Estimates from a network trained on simulations (not first-principles results):

Within ML-r2SCAN with HSE06 band edges, the Ti3Rh5–InAs(100) interface (remark: this method failed a lab check) is found to have an electron barrier height of -0.3 eV.
Within ML-HSE06+SOC, the Hg0.375Zn0.625S0.3125Se0.6875/Al0.125Ga0.875As0.875Sb0.125 heterojunction on a (110) In0.1875Al0.1875Ga0.625As substrate (remark: this method failed a lab check) is found to have a valence band discontinuity ΔE_v (positive if higher in the first layer) of -0.8 eV.
the InP/ZnS0.25Te0.75 heterojunction on a (001) AlAs0.3125Sb0.6875 substrate was studied in ML-HSE06+SOC (remark: this method failed a lab check), where its conduction band discontinuity ΔE_c (positive if higher in the second layer) equals 0.7 eV.
Within ML-HSE06, VK3O2S2 [P21/c] is found to have a predicted band gap E_g of 3.5 eV.
The (100) surface of CdHg7Se8 [F-43m] (from the bulk band edges) was studied in ML-HSE06, where its E_vac − E_VBM equals 5.6 eV.
Within ML-r²SCAN, Al4Au6Sr [P-6] is found to have a plasma frequency of 4.6 eV.
S in dilute solid solution in body-centered cubic Ni was studied in ML-r²SCAN, where its solution energy relative to the elemental solute equals 0.4 eV.
Within ML-r2SCAN+rVV10, C2/m ZnV2O6(001) on Pnma Ca2Si(001) (remark: this method failed a lab check) is found to have an ideal work of separation (W_sep) of 1.7 J m-2.